Properties predicted by machine learning for possibly hypothetical materials:

Q: What does ML-HSE06 on a learned potential's paths give for migration of the Ca vacancy in calcium niobium oxide (Ca3Nb6O11) (P-3m1) (ion charge: 2, path: the easiest)?
A: The migration barrier is 1.05 eV.

Task: estimate the ML-HSE06 on a learned potential's paths result for migration of the Ca vacancy in calcium titanium oxide (Ca2TiO4) (I4/mmm) (ion charge: 2, path: the easiest).
Answer: migration barrier 1.07 eV

Q: What does ML-r2SCAN on a learned potential's paths give for migration of the Pt vacancy in strontium platinum phosphide (SrPt2P) (P6_222) (path: the easiest)?
A: The migration barrier is 1.36 eV.

Q: What does ML-r2SCAN on a learned potential's paths give for Ag migration by the vacancy mechanism in CaZn2SiAg2Se6 (Pc) (charge: 1, path: the easiest)?
A: The migration barrier is 0.47 eV.

Task: estimate the ML-r2SCAN on a learned potential's paths result for O migration by the vacancy mechanism in SrBi2O4 (P21/m) (charge: 2, path: the easiest).
Answer: migration barrier 0.57 eV

Task: estimate the ML-HSE06 on a learned potential's paths result for O migration by the vacancy mechanism in SrMnO3 (Pm-3m) (charge: -2, path: the easiest).
Answer: migration barrier 0.83 eV

Q: What does ML-HSE06 on a learned potential's paths give for interstitial Cu (Cu_i) diffusion in ordered CuTe0.75S0.25 (P-43m) (ion charge: 2, path: the easiest)?
A: The migration barrier is 0.20 eV.

Q: What does ML-r2SCAN on a learned potential's paths give for migration of the Cu vacancy in barium copper scandium oxide (Ba2Cu3ScO6) (P4/mmm) (ion charge: 2, path: the easiest)?
A: The migration barrier is 1.51 eV.

Task: estimate the ML-r2SCAN on a learned potential's paths result for migration of the Mg vacancy in magnesium niobium oxide (MgNb2O4) (Pbcm) (ion charge: 2, path: the easiest).
Answer: migration barrier 0.76 eV

Task: estimate the ML-r2SCAN+rVV10 on a learned potential's paths result for migration of the P vacancy in manganese copper zinc phosphide (MnCuZnP2) (Immm) (path: the easiest).
Answer: migration barrier 0.77 eV

Q: What does ML-r2SCAN on a learned potential's paths give for O migration by the vacancy mechanism in HfO2 (Pca21) (charge: -2, path: the easiest)?
A: The migration barrier is 0.62 eV.

Q: What does ML-HSE06 on a learned potential's paths give for interstitial Cu (Cu_i) diffusion in BaCuLaTe2Se (Cmcm) (ion charge: 1, path: the easiest)?
A: The migration barrier is 0.49 eV.

Task: estimate the ML-HSE06 on a learned potential's paths result for Cl migration by the vacancy mechanism in DySO4Cl (C2/m) (charge: -1, path: the easiest).
Answer: migration barrier 1.13 eV

Q: What does ML-r2SCAN on a learned potential's paths give for interstitial Co (Co_i) diffusion in cobalt arsenide (Co5As) (P4/mmm) (path: the easiest)?
A: The migration barrier is 0.49 eV.

Task: estimate the ML-HSE06 on a learned potential's paths result for migration of the O vacancy in indium gallium oxide (InGaO3) (P6_3/mmc) (ion charge: -2, path: the easiest).
Answer: migration barrier 1.26 eV

Q: What does ML-r2SCAN+U on a learned potential's paths give for Ag migration by the vacancy mechanism in Ag2NiBiF7 (Imm2) (charge: 1, path: the easiest)?
A: The migration barrier is 0.28 eV.

Task: estimate the ML-r2SCAN+rVV10 on a learned potential's paths result for Sb migration by the vacancy mechanism in Sb2O3 (R-3m) (charge: 3, path: the easiest).
Answer: migration barrier 0.88 eV

Task: estimate the ML-HSE06 on a learned potential's paths result for migration of the Ca vacancy in Ca2Si7O16 (P-4b2) (ion charge: 2, path: the easiest).
Answer: migration barrier 1.72 eV

Q: What does ML-r2SCAN+U on a learned potential's paths give for interstitial Sc (Sc_i) diffusion in pyrochlore Sc2Mn2O7 (ion charge: 3, path: the easiest)?
A: The migration barrier is 1.65 eV.

Q: What does ML-HSE06 on a learned potential's paths give for migration of the La vacancy in LaSiOs3 (P2_1/c) (ion charge: 3, path: the easiest)?
A: The migration barrier is 2.08 eV.

Task: estimate the ML-r2SCAN on a learned potential's paths result for migration of the C vacancy in vanadium manganese carbide (V3Mn3C4) (C2/m) (path: the easiest).
Answer: migration barrier 2.09 eV

Q: What does ML-r2SCAN on a learned potential's paths give for Ge migration by the vacancy mechanism in Nd2Rh12Ge7 (P-6) (path: the easiest)?
A: The migration barrier is 1.71 eV.

Q: What does ML-HSE06 on a learned potential's paths give for Zn migration by the interstitial mechanism in MgZn4Se5 (R3m) (charge: 2, path: the easiest)?
A: The migration barrier is 0.65 eV.

Task: estimate the ML-r2SCAN+rVV10 on a learned potential's paths result for migration of the Cs vacancy in CsThSe2F (P2_1/m) (ion charge: 1, path: the easiest).
Answer: migration barrier 0.68 eV

Q: What does ML-r2SCAN on a learned potential's paths give for interstitial Pd (Pd_i) diffusion in palladium selenide (Pd5Se) (C2/m) (path: the easiest)?
A: The migration barrier is 0.47 eV.

Q: What does ML-r2SCAN on a learned potential's paths give for migration of the In vacancy in indium silicide (In2Si) (Cmcm) (path: the easiest)?
A: The migration barrier is 0.31 eV.

Task: estimate the ML-r2SCAN on a learned potential's paths result for interstitial Al (Al_i) diffusion in erbium yttrium aluminum oxide (ErYAl2O6) (Pmc2_1) (ion charge: 2, path: the easiest).
Answer: migration barrier 1.23 eV

Q: What does ML-r2SCAN+rVV10 on a learned potential's paths give for migration of the Mg vacancy in ordered Hg0.5Mg0.5Te (P-4m2) (ion charge: 2, path: the easiest)?
A: The migration barrier is 0.87 eV.

Q: What does ML-r2SCAN+rVV10 on a learned potential's paths give for migration of the Pd vacancy in Pd3As2Se8 (P-3m1) (ion charge: 2, path: the easiest)?
A: The migration barrier is 1.39 eV.

Task: estimate the ML-r2SCAN on a learned potential's paths result for migration of the O vacancy in gallium tantalate (Pbcn) (ion charge: -2, path: the easiest).
Answer: migration barrier 1.35 eV

Q: What does ML-r2SCAN on a learned potential's paths give for interstitial Ca (Ca_i) diffusion in calcium niobium nitride (Ca5NbN5) (Pbcm) (ion charge: 2, path: the easiest)?
A: The migration barrier is 0.42 eV.

Task: estimate the ML-r2SCAN+rVV10 on a learned potential's paths result for In migration by the interstitial mechanism in In4Sb3As (P-43m) (path: the easiest).
Answer: migration barrier 0.70 eV